Rough figures, taken from calculations and perturbed at random

Crystal & Case & Functional & Remark & Transition level below conduction band (+8/+6) [eV] \\
\hline
m-HfO2 & S_O substitution next to W on the Hf site & approximate HSE06 & S_O–W_Hf(+8) may not be converged; S_O–W_Hf(+6) may not be converged; the host may rearrange around S_O–W_Hf(+6); the host may rearrange around S_O–W_Hf(+8); a level of S_O–W_Hf may be missing & 5.23 \\